Surrogate-model predictions

wurtzite AlN, nearest-neighbor pair of interstitial N and substitutional Re on the Al sublattice by ML-predicted HSE06 (remark: shallow levels aren't counted) -> transition level above valence band (0/-1) 3.86 eV
4H-SiC, complex of a beryllium atom occupying a silicon site and a potassium atom at an interstitial site by estimated HSE06 (remark: shallow levels aren't counted) -> 0/-1 charge-state transition energy above the VBM 0.61 eV
wurtzite BeO (space group P63mc), B substituting for Be paired with La at a site normally held by Be at nearest-neighbour distance by ML-HSE06 (remark: shallow levels aren't counted) -> ε(-2/-3) referenced to the valence band edge 8.31 eV
Si2N2O (space group Cmc21), Zn atom occupying a Si site beside substitutional C on the N sublattice by ML-predicted HSE06 (remark: shallow levels aren't counted) -> -1/-2 level relative to the VBM 2.8 eV
C (space group Fd-3m), complex of an extra, interstitial C atom and an extra, interstitial Cu atom by estimated HSE06 (remark: shallow levels aren't counted) -> transition level above valence band (+1/0) 1.87 eV
o-HfO₂ (space group Pca2₁, #29), vanadium interstitial neighboring a fluorine-on-oxygen substitution by ML-estimated HSE06 (remark: shallow levels aren't counted) -> (-/2-) CTL above the VBM 5.24 eV
monoclinic ZrO2 (space group P21/c), interstitial Mn atom and the Ti_Zr substitutional defect on neighbouring sites by surrogate HSE06 (remark: shallow levels aren't counted) -> transition level above valence band (-1/-2) 4.85 eV
α-quartz SiO2, complex of substitutional Lu on the Si sublattice and Te on the O site by estimated HSE06 (remark: shallow levels aren't counted) -> ε(+4/+3) referenced to the valence band edge 0.23 eV
wurtzite ZnO (space group P63mc), S_O-Ni_i pair by ML-estimated HSE06 (remark: shallow levels aren't counted) -> location of ε(+1/0) above the valence band edge 2.27 eV
zinc-blende GaAs, complex of one N atom in place of a host As atom and a single K interstitial at nearest-neighbour separation by ML-estimated HSE06 (remark: shallow levels aren't counted) -> transition level for +1/-1 relative to the VBM 1.25 eV
bixbyite In2O3, complex of N on the O site and substitutional Na on the In sublattice by ML-HSE06 (remark: shallow levels aren't counted) -> ε(+3/+2) above the valence band maximum 1.33 eV
hafnon, HfSiO4, Hf_Si-Lu_Hf pair by estimated HSE06 (remark: shallow levels aren't counted) -> transition level above valence band (-1/-2) 6.93 eV